Learned estimates of DFT results for known or invented materials (not calculations).

Crystal; Symmetry; System; Functional; Remark; Result
Ba7Pd4Pt; Cm; (221) surface; ML-r2SCAN+rVV10; -; work function 2.39 eV
NiIrPt; P4mm; (110) surface; ML-DFT (r2SCAN); -; fluorine adsorption energy calculated with the r²SCAN functional -0.17 eV
Nb(110)/ZrSiO₄(101) (zircon structure) interface; -; -; ML-r2SCAN+rVV10 with HSE06 band edges; -; electron injection barrier 2.02 eV
Ag₂Mn(CO₃)₂; R3̄, rhombohedral; -; ML-r2SCAN+U+rVV10; -; bulk modulus 94 GPa
Be(0001)/LaInO₃(001) (orthorhombic perovskite structure) interface; -; -; ML-r2SCAN+rVV10 with HSE06 band edges; -; electron injection barrier 0.98 eV
GdOsSb; F-43m; (100) surface; ML-DFT (r2SCAN); -; work function 3.42 eV
HoMoO₄Br; Pmn2₁, orthorhombic; -; ML-r2SCAN+U; -; bulk modulus 62 GPa
ZrB₁₂/Ge(100) metal-semiconductor junction; -; -; ML-r2SCAN with HSE06 band edges; this method failed a lab check; electron injection barrier 0.50 eV